Quick answer: S2SnC9ClO9 [No. 14] has a room-temperature ML-estimated atomic volume of 18.07 Å³/atom.